Calculated results with some random noise added

ZnS in F-43m, migration of interstitial Cr, zinc-blende, charge +1, unpaired electrons: 5 | approximate HSE06 | activation energy for migration (in all three dimensions): 0.22 eV
Ta in Im-3m, interstitial B atom, bcc | approximate r2SCAN | long-range migration barrier (in all three dimensions): 1.3 eV